A machine-learned model estimated all of the following values to approximate the stated functional; they are not calculations or measurements. Some random noise has been added.

Our ML-estimated HSE06 estimate of the interstitial trapping energy (energy before capture minus energy after, neutral charge states throughout) for interstitial tungsten added to the AsV complex in diamond-cubic Ge (Fd-3m) is about 3.12 eV.
The association energy (positive = bound) for neutral pair from neutral constituents that ML-estimated HSE06 assigns to interstitial Ti neighboring substitutional Ta in diamond cubic elemental silicon is about 1.4 eV.
Q: What is the ML-estimated HSE06 binding energy of the complex (positive means attraction) for neutral defects for the C-Ni pair (C<sub>i</sub>–Ni<sub>Ge</sub>) in Ge? A: 1.73 eV.
For a system consisting of Fe on Si's site next to Zn on Si's site in zinc-blende SiGe (F-43m, an ordered alloy), the ML-estimated HSE06 binding energy of the complex (neutral pair from neutral constituents, positive if bound) is 0.6 eV.
For a system consisting of B on Si's site next to W on Si's site in zinc-blende SiGe (F-43m, an ordered alloy), the ML-estimated HSE06 association energy (positive = bound) for neutral pair from neutral constituents is 0.0 eV.
